Estimates for ideal, clean interfaces

Crystal, Functional, Remark, Work of separation [J/m²]
Nb2Se3(10-1) [P21/m] deposited on V3Sb(100) [Pm-3n], ML-estimated r2SCAN+rVV10, -, 1.85
HfC(100) [Fm-3m] deposited on LaAlO3(01-12) [R-3c], ML-estimated r2SCAN+rVV10, this method failed a lab check: work of separation, 1.14
Cmc21 MoP2(010) on Pm-3n V3Sn(100), ML-estimated r2SCAN+rVV10, -, 3.09
RbAu(100) [Pm-3m] deposited on SrZrO3(101) [Pnma], ML-estimated r2SCAN+rVV10, -, 0.78